Estimates from a network trained on simulations for known or invented materials.

ML-HSE06 run on MgIn4As4S (R3m), As antisite on the S site (As_S) (remark: further charges may be stable) finished: ε(0/−) − Ev = 0.03 eV
ML-r²SCAN with HSE06 band edges run on Ga5P3O3 (Pmm2), P vacancy (V_P) (remark: further charges may be stable) finished: ε(0/−) − Ev = 1.27 eV